cubic VH2 (111) on a cubic Nb3Te (100) substrate, lattice match 3 / ML-r2SCAN+rVV10 / work function of VH2 minus that of Nb3Te 0.8 eV
cubic Pd (110) on an orthorhombic Mo2C (111) substrate / ML-r2SCAN+rVV10 / work function of Pd minus that of Mo2C 0.8 eV
trigonal Ti2O (01-11) on an orthorhombic ScGe (001) substrate / ML-r2SCAN+rVV10 / work function of Ti2O minus that of ScGe 0.0 eV
cubic Nb3Ge (111) on a cubic Cr3Si (100) substrate / ML-r2SCAN+rVV10 / work function of Nb3Ge minus that of Cr3Si -0.5 eV